## melt-quenched amorphous SiO2-Sc2O3-La2O3 (molar ratio 77.3:11.7:11)
an ML model of a learned potential results
dens.: 3.31 g/cm³

## rhombohedral Ti8C5(01-15)/cubic GaAs(100) stack
ML-r²SCAN+rVV10 with HSE06 band edges results
remark: this method failed a lab check
Schottky barrier to the conduction band: 0.73 eV

## CdZnTe2(001)/Mg2Er interface
ML-r²SCAN with HSE06 band edges results
remark: this method failed a lab check; 4f levels left out
Schottky barrier to the conduction band: 0.32 eV

## Nb2Sb2Sn2Ti3Y3 (Immm, #71), (101) surface
ML-r2SCAN results
E_vac − EF: 3.56 eV

## RhSi on 4H-SiC(000-1)
ML-r²SCAN with HSE06 band edges results
remark: this method failed a lab check
Schottky barrier to the conduction band: 1.47 eV

## Mg8InSi10Rh16 (R3m)
ML-PBEsol results
shear modulus: 76 GPa

## niobium iridium telluride NbIr3Te (Amm2, #38)
ML-r2SCAN results
bulk modulus: 84 GPa

## MnO6Se2Sr (P21/c, #14)
ML-r²SCAN+U and HSE06 results
static relative permittivity: 7.7